Surrogate-model predictions

ML-predicted HSE06 predicts that a complex of Be substituting for Si and Be replacing a Si atom in β-Si3N4 in P63/m has a binding energy (Fermi level at the valence band's top) of 1.28 eV.

ML-estimated HSE06 predicts that interstitial P in the +5 charge state in CdTe in F-43m (zinc-blende) has a migration barrier of 1.81 eV.

ML-predicted HSE06 gives the interstitial Au atom, q = +3 in orthorhombic YF3 an activation energy for migration of 2.06 eV.

ML-HSE06 hybrid DFT predicts that vanadium at an interstitial site complexed with W substituting for Hf in o-hafnia in Pca2₁, orthorhombic (remark: shallow levels aren't counted) has a charge-state transition level (4-/5-) referenced to the VBM of 5.62 eV.